Properties predicted by machine learning for possibly hypothetical materials

We ran ML-r²SCAN on rhombohedral Sr3Sc4O9 (R3, #146) and found that its hole Fröhlich coupling constant is 5.2.

When Rb2GeSe3 (C2/m) is calculated with ML-r²SCAN+rVV10 and r²SCAN, the hole Fröhlich coupling constant is 4.4.

We ran ML-r²SCAN+rVV10 and r²SCAN on rhombohedral Cs4HgSn3Se9 (R3, #146) and found that its hole Fröhlich coupling constant is 4.7.

When triclinic Ba5Sr15Ge8O32F8 (P-1, #2) is calculated with ML-r²SCAN, the hole Fröhlich coupling constant is 11.7.

When rhombohedral CaMgS2 (R-3m, #166) is calculated with ML-r²SCAN, the hole Fröhlich coupling constant is 1.93.

We ran ML-r²SCAN+rVV10 and r²SCAN on Ba2Ca2Sb2S (I4/mmm) and found that its hole Fröhlich coupling constant is 1.65.

We ran ML-r²SCAN on cubic Ga8SbAs7 (F-43m, #216) and found that its hole Fröhlich coupling constant is 0.122.

We ran ML-r²SCAN+rVV10 and r²SCAN on rhombohedral CaLi2SnS4 (R-3m, #166) and found that its hole Fröhlich coupling constant is 2.36.

When Al2PbO4 (Ama2) is calculated with ML-r²SCAN, the hole Fröhlich coupling constant is 7.2.

When CaGaON (Pca21) is calculated with ML-r²SCAN, the hole Fröhlich coupling constant is 2.96.

We ran ML-r²SCAN+rVV10 and r²SCAN on CdHgCl4 (P21/c) and found that its hole Fröhlich coupling constant is 6.4.

When monoclinic C5H10Br2O2 (P2_1/c, #14) is calculated with ML-r²SCAN, the hole Fröhlich coupling constant is 6.3.

When Be2TeS (P-4m2) is calculated with ML-r²SCAN, the hole Fröhlich coupling constant is 0.41.

When hexagonal LuCuS2 (P6_3/mmc, #194) is calculated with ML-r²SCAN, the hole Fröhlich coupling constant is 1.20.

When monoclinic cesium carbonate (P2_1/c, #14) is calculated with ML-r²SCAN, the hole Fröhlich coupling constant is 21.7.

When hexagonal K6MgS4 (P6_3mc, #186) is calculated with ML-r²SCAN+rVV10 and r²SCAN, the hole Fröhlich coupling constant is 5.9.